ML-r2SCAN+rVV10 with HSE06 band edges gives SrZnF₄(001) [I4₁/a] on a SrCO₃(101) [Pnma] substrate a valence band offset E_v(SrZnF₄) − E_v(SrCO₃) of -2.51 eV.

ML-r2SCAN+rVV10 with HSE06 band edges gives OsAs₂(010) [Pnnm] on a BaS(100) [Fm3̄m] substrate a valence band offset E_v(OsAs₂) − E_v(BaS) of 0.58 eV.

ML-r2SCAN+rVV10 with HSE06 band edges gives ZnF₂(100) [P4₂/mnm] on a NaBr(100) [Fm3̄m] substrate a valence band offset E_v(ZnF₂) − E_v(NaBr) of -2.45 eV.

ML-r2SCAN+rVV10 with HSE06 band edges gives CaCN₂(011̄2) [R3̄m] on a BaGeO₃(001) [P2₁2₁2₁] substrate a valence band offset E_v(CaCN₂) − E_v(BaGeO₃) of 2.10 eV.

ML-r2SCAN+rVV10 with HSE06 band edges gives Fm-3m SrF2(110) on P-43n Ag3PO4(100) a valence band offset E_v(SrF₂) − E_v(Ag₃PO₄) of -3.12 eV.

ML-r2SCAN+rVV10 with HSE06 band edges gives GdGaO₃(110) [Pnma] on a CsF(100) [Fm3̄m] substrate, lattice match 2 (remark: 4f levels left out) a valence band offset E_v(GdGaO₃) − E_v(CsF) of 1.34 eV.

ML-r2SCAN+rVV10 with HSE06 band edges predicts that SrCO₃(101) [Pnma] on a BeTe(100) [F4̄3m] substrate has a valence band offset E_v(SrCO₃) − E_v(BeTe) of -3.98 eV.

ML-r2SCAN+rVV10 with HSE06 band edges predicts that CaS(100) [Fm3̄m] on a Ge(111) [Fd3̄m] substrate has a valence band offset E_v(CaS) − E_v(Ge) of -2.52 eV.